Surrogate-model predictions

formula & symmetry & system & functional & remark & result \\
\hline
zinc-blende InP & F-43m & interstitial N atom in the first coordination shell of the Ag-on-In substitution & ML-estimated HSE06 & shallow levels aren't counted & 0/-1 level relative to the VBM 0.36 eV \\
alpha-Al2O3 & R-3c & Fe_Al-H_i complex & ML-predicted HSE06 & shallow levels aren't counted & position of the +1/0 level above the VBM 3.22 eV \\
rock-salt MgO & - & extra, interstitial fluorine atom beside a Li_Mg substitution & surrogate HSE06 & shallow levels aren't counted & -1/-2 charge-state transition energy above the VBM 1.88 eV \\
diamond cubic Si & Fd-3m & interstitial Co adjacent to a single Co interstitial & surrogate HSE06 & shallow levels aren't counted & energy of the +1/0 transition above the valence band top 0.77 eV \\
wurtzite AlN & - & complex of Ti in place of one Al atom and W on the Al site & estimated HSE06 & shallow levels aren't counted & transition level above valence band (-1/-2) 5.28 eV \\
monoclinic HfO2 & P21/c & complex of iodine replacing an oxygen atom and sulfur replacing an oxygen atom & ML-estimated HSE06 & shallow levels aren't counted & ε(+3/+1) referenced to the valence band edge 2.06 eV \\
CuAu-I ordered InGaAs2 & P-4m2 & Ge_In-S_As pair, an ordered alloy & ML-predicted HSE06 & shallow levels aren't counted & ε(+2/0) above the valence band maximum 0.47 eV \\
4H-SiC & - & complex of N replacing a C atom and Y substituting for C & ML-predicted HSE06 & shallow levels aren't counted & transition level for +3/+2 relative to the VBM 0.27 eV \\
bixbyite In2O3 & - & one F atom in an interstitial position paired with S occupying one O site at nearest-neighbour distance & surrogate HSE06 & shallow levels aren't counted & position of the +3/+1 level above the VBM 1.04 eV \\
monoclinic ZrO2 & P21/c & nearest-neighbour pair of Ga substituting for O and the Zr interstitial & surrogate HSE06 & shallow levels aren't counted & ε(+8/+7) referenced to the valence band edge 0.94 eV \\
InGaZnO4 & P2/m & complex of K replacing an In atom and an O_i interstitial, an ordered alloy & ML-HSE06 & shallow levels aren't counted & thermodynamic charge transition level (0/-1) from the valence band 0.91 eV \\
rhombohedral perovskite LaAlO3 & - & Na substituting for Al paired with a F interstitial & surrogate HSE06 & shallow levels aren't counted & E(-1/-3) − E_VBM 1.5 eV \\
hexagonal La2O3 & - & Ga at a site normally held by La directly beside Ni at a site normally held by La & ML-HSE06 & shallow levels aren't counted & E(0/-1) − E_VBM 1.23 eV \\
fluorite CaF2 & - & nearest-neighbour pair of the Cl_F substitutional defect and Zn occupying one Ca site & surrogate HSE06 & shallow levels aren't counted & transition level for +4/+3 relative to the VBM 0.29 eV \\
tungstenite (WS2) & P63/mmc & Ca replacing a W atom paired with Mg substituting for W & ML-predicted HSE06 & shallow levels aren't counted & 0/-1 thermodynamic level (from VBM) 0.52 eV \\
rutile TiO2 & P42/mnm & La substituting for Ti paired with Al at a site normally held by Ti at nearest-neighbour distance & estimated HSE06 & shallow levels aren't counted & thermodynamic charge transition level (0/-2) from the valence band 0.76 eV \\
cubic AlAs & - & Zr on Al's site next to interstitial C & estimated HSE06 & shallow levels aren't counted & energy of the 0/-1 transition above the valence band top 1.11 eV \\
wurtzite GaN & - & Be at a Ga site paired with an O interstitial & ML-estimated HSE06 & shallow levels aren't counted & transition level above valence band (0/-1) 1.11 eV \\
HfZrO4 & Pc & nearest-neighbour configuration of Ti on the Zr sublattice and one Lu atom in place of a host Hf atom, an ordered alloy & surrogate HSE06 & shallow levels aren't counted & ε(0/-1) above the valence band maximum 0.7 eV \\
alpha-quartz SiO2 & P3221 & Al on Si's site next to Sc on Si's site & surrogate HSE06 & shallow levels aren't counted & 0/-1 level, VBM-referenced 1.42 eV \\
rutile SnO2 & - & In-on-Sn substitution immediately neighbouring the B_Sn substitutional defect & surrogate HSE06 & shallow levels aren't counted & transition level above valence band (+1/0) 0.46 eV \\
β-Si3N4 & - & Mg substituting for Si next to Sn on the Si site & ML-estimated HSE06 & shallow levels aren't counted & ε(-2/-4) above the valence band maximum 4.94 eV \\
hexagonal BN & - & La_B-Y_B complex & surrogate HSE06 & shallow levels aren't counted & (+3/+2) level measured from the valence band maximum 0.04 eV \\
zinc-blende GaP & - & Ta_Ga-V_P pair & ML-HSE06 & shallow levels aren't counted & +2/+1 charge-state transition energy above the VBM 0.2 eV \\